formula; space group; system; functional; remark; result
hexagonal NdZn3As3; #194; -; ML-HSE06; without LO-TO splitting; highest-frequency Γ mode without LO–TO splitting 246 cm^-1
Y2GeN; Immm; (103) surface; ML-RPBE; -; hydrogen adsorption energy calculated with the RPBE functional -0.53 eV
tetragonal ReNb2Li9; #123; -; ML-r²SCAN; -; modulus of elasticity in shear 17.9 GPa
monoclinic Zn(AlF4)2; #15; (100) slab, from the bulk band edges; ML-r2SCAN+rVV10; -; ionisation energy 10.60 eV
Ba3Nb2O5S2; I4/mmm; -; ML-HSE06; -; predicted electronic band gap 0.00 eV
cubic LuCu6O8; #200; -; ML-r2SCAN+U; -; plasma frequency ω_p 1.06 eV
orthorhombic RuSiTe; #61; -; ML-r²SCAN; -; modulus of elasticity in shear 100 GPa
monoclinic YGa7N8; #8; -; ML-r2SCAN+rVV10; -; predicted electronic band gap 2.14 eV
CaW2TeO9; P21; Te on Ca's site; ML-r2SCAN with HSE06 band edges; further charges may be stable; trap level E_t − E_v (+/0) 3.30 eV
a-Si18.4Mg10.4Al9.6O61.6; -; -; an ML model of a learned potential; -; density ρ 2.54 g/cc
rhombohedral CoPt2Al4; #166; -; ML-GGA-PBEsol; -; ΔH_f -0.88 eV/atom
orthorhombic RbTlZnO3; #20; -; ML-r²SCAN; -; r2SCAN electronic dielectric constant 4.75
orthorhombic Mg2TiO3; #71; (011) slab, from the bulk band edges; ML-r2SCAN+U; -; ionisation energy 2.99 eV
triclinic Ba2LaTaO6; #2; (11-2) slab; ML-r²SCAN; -; surface formation energy 0.95 J/m^2
MgHgZn2S4; I-42m; -; ML-r2SCAN and r2SCAN+rVV10; -; high-frequency dielectric constant 5.49
Ti4MnRu3; P4/mmm; -; ML-r²SCAN; -; modulus of elasticity in shear 102 GPa
monoclinic BiBSe3O9; #14; -; ML-r2SCAN+U and HSE06; -; static relative permittivity 12.2
orthorhombic As2O5(100) deposited on tetragonal HfSiO4(100); -; -; ML-r2SCAN+rVV10; this method failed a lab check; work of separation 1.12 J/m^2
AlP0.25Sb0.75/Hg0.375Mg0.625Se on InP(001); -; -; ML-HSE06 with spin–orbit coupling; this method failed a lab check; ΔE_v (AlP0.25Sb0.75 relative to Hg0.375Mg0.625Se) 1.23 eV
tetragonal LiPa2Os4Si; #123; -; ML-r²SCAN; -; ΔH_f -0.26 eV/atom
TaNi2Ga on AlGaN2(10-10); -; -; ML-r²SCAN; -; specific interfacial energy 1.53 J/m^2
tetragonal Pb4PuTe5; #139; (103) slab; ML-r²SCAN; -; surface formation energy 0.28 J/m^2
monoclinic Ti2Mo10N13; #6; -; ML-r²SCAN; -; modulus of elasticity in shear 208 GPa
cubic ScAl3(110)/monoclinic Cu2SnS3(010); -; -; ML-r2SCAN+rVV10 with HSE06 band edges; this method failed a lab check; Schottky barrier Φ_n -0.04 eV
monoclinic Gd2Hf2Al4TcRh; #12; -; ML-r²SCAN; -; bulk modulus B_0 109 GPa
orthorhombic Cu2PtSi; #44; -; ML-r²SCAN; -; electron-phonon resistivity at 300 K 12.4 μΩ·cm
rhombohedral SrLu3N4; #166; (01-15) slab; ML-r²SCAN; -; surface formation energy 1.15 J/m^2
orthorhombic Nd3ZnAlS7; #62; -; ML-r2SCAN and HSE06; -; static relative permittivity 16.2
rhombohedral BiKO3; #146; (0001) slab; ML-r²SCAN; -; surface formation energy 0.31 J/m^2
CsLuCr3Sb2Pt3Au2; Pmm2; -; ML-r²SCAN; -; bulk modulus B_0 55 GPa
Sb(01-12)/ML SnS junction; -; -; ML-r2SCAN+rVV10 with HSE06 band edges; this method failed a lab check; Schottky barrier Φ_n 1.06 eV
Ru(10-11)/ML GaS junction; -; -; ML-r2SCAN+rVV10 with HSE06 band edges; this method failed a lab check; Schottky barrier Φ_n 0.87 eV